# Learned estimates of DFT results for known or invented materials

ML-DFT (r2SCAN) predicts that the (101) surface of Nd3Te4 in C2/m has a surface energy of 0.38 J/m². ML-DFT (r2SCAN) gives the (31-2) surface of Sc3PSe2 in C2/m a surface energy of 0.63 J/m². ML-DFT (r2SCAN) predicts that the (1 0 0) facet of VTiN2 in I41/amd has a surface energy of 1.46 J/m². ML-DFT (r2SCAN) gives the (1 0 0) facet of RbRaAs in Pnma a surface energy of 0.31 J/m². ML-DFT (r2SCAN) gives the (1 0 0) facet of HfTi2O in Cmmm a surface energy of 2.07 J/m². ML-DFT (r2SCAN) predicts that the (210) surface of Ta3GeSi in Cmmm has a surface energy of 1.97 J/m². ML-DFT (r2SCAN) gives the (1 1 -2) facet of Hf2TaPb in C2/m a surface energy of 1.54 J/m². ML-DFT (r2SCAN) predicts that the (0001) facet of Sr5Li4W3O12 in P63mc has a surface energy of 0.76 J/m².